# Learned estimates of DFT results (not calculations)

With ML-DFT (r2SCAN), we obtain for orthorhombic La3Mg4Rh4 (Immm) an imaginary part of the interband dielectric function at 1.25 eV of 32.2.